formula, symmetry, functional, energy width ΔE of the hyperbolic window [eV]
Y6Al3Cu8Au6, P1, ML-DFT-r2SCAN, 0.000
HfTiGe2Sb2, P4mm, ML-DFT-r2SCAN, 0.000
Ni2AlSi, P63/mmc, ML-DFT-r2SCAN, 0.001
Sb2ZrPd9, P4/mmm, ML-DFT-r2SCAN, 0.000
La2RuInB, P4/mmm, ML-DFT-r2SCAN, 0.000
Sr2Pt5Zn5, Pmmm, ML-DFT-r2SCAN, 0.000
PdSSe4, P2/m, ML-r²SCAN+rVV10, 0.000
Y4MgCu3As3, P-1, ML-DFT-r2SCAN, 0.000
Ca15PuMn2Ag12, C2/c, ML-DFT-r2SCAN, 0.000
Hf2Zn4Au3, C2/m, ML-DFT-r2SCAN, 0.000
CaAuGe, P-6m2, ML-DFT-r2SCAN, 0.058
Ta2Nb5Ni6, R-3m, ML-DFT-r2SCAN, 0.000
EuHf2Ga4, I4/mmm, ML-DFT-r2SCAN, 0.000
SrInCuAgTe4, R3m, ML-DFT-r2SCAN, 0.068
Ti8RhNi3, Ibam, ML-DFT-r2SCAN, 0.000
LaYInTi, P4mm, ML-DFT-r2SCAN, 0.000
Ca3Ni2P4, C2/m, ML-DFT-r2SCAN, 0.154
La8MgAl2BiN2, Pm, ML-r²SCAN+rVV10, 0.000
Sr2Y2Mg, I4/mmm, ML-DFT-r2SCAN, 0.000
Ba2BiO4, I4/mmm, ML-DFT-r2SCAN, 0.990
Ho2ScHfB8, P6/mmm, ML-DFT-r2SCAN, 0.000
GdScB4, P6/mmm, ML-DFT-r2SCAN, 0.000
Y21Ho3Mg7CuC4, C2/m, ML-DFT-r2SCAN, 0.000
Ca8SbPd9Au5, Amm2, ML-DFT-r2SCAN, 0.000
Y2In2Sn3Pt11, P3m1, ML-DFT-r2SCAN, 0.000
Ca3V2As4, C2/m, ML-DFT-r2SCAN, 0.000
IrNb2Si2, P4/mbm, ML-DFT-r2SCAN, 0.000
Ba5La3Y2In3, R-3m, ML-DFT-r2SCAN, 0.000
V2IrGa, Immm, ML-DFT-r2SCAN, 0.000
Sc3Mo2Os3, P63/mcm, ML-DFT-r2SCAN, 0.000
Pd2Cu2Ag3, Cmmm, ML-DFT-r2SCAN, 0.000
LiDySn, P63mc, ML-DFT-r2SCAN, 0.000